ML estimates (not first-principles results)

According to ML-r2SCAN+rVV10 shifted to the HSE06 gap, triclinic C₁₆H₈Cl₂N₆MgO₄ (P-1, triclinic) has an optical constant n at 589 nm of 1.93.
According to ML-r2SCAN shifted to the HSE06 gap, rhombohedral NaTbOTe (R-3, rhombohedral) has an optical constant n at 589 nm of 2.47.
At the ML-r2SCAN+U shifted to the HSE06 gap level, triclinic CsCo(SeO₄)₂ (P-1, triclinic) shows an optical constant n at 589 nm of 1.89.
According to ML-r2SCAN shifted to the HSE06 gap, tetragonal beryllium aluminum telluride BeAl₂Te₄ (I-4, tetragonal) has an optical constant n at 589 nm of 2.92.
At the ML-r2SCAN shifted to the HSE06 gap level, triclinic copper tantalum oxide CuTaO₄ (P-1, triclinic) shows an optical constant n at 589 nm of 3.26.
According to ML-r2SCAN shifted to the HSE06 gap, Rb2Li3GaO4 (P21/c) has an optical constant n at 589 nm of 1.72.
According to ML-r2SCAN shifted to the HSE06 gap, trigonal LaSc(AsO₄)₂ (P-3m1, trigonal) has an optical constant n at 589 nm of 1.80.
According to ML-r2SCAN+rVV10 shifted to the HSE06 gap, monoclinic NbOBr₃ (C2/m, monoclinic) has an optical constant n at 589 nm of 2.50.
According to ML-r2SCAN+U shifted to the HSE06 gap, tetragonal calcium manganese fluoride CaMnF₄ (I4/mcm, tetragonal) has an optical constant n at 589 nm of 1.51.
According to ML-r2SCAN+rVV10 shifted to the HSE06 gap, orthorhombic rubidium protactinium selenide Rb₃PaSe₄ (Cmmm, orthorhombic) has an optical constant n at 589 nm of 2.37.
According to ML-r2SCAN shifted to the HSE06 gap, monoclinic rubidium potassium technetium oxide Rb₂KTcO₄ (Cm, monoclinic) has an optical constant n at 589 nm of 1.84.
At the ML-r2SCAN shifted to the HSE06 gap level, FrNa2In(PO4)2 (P-3m1) shows an optical constant n at 589 nm of 1.65.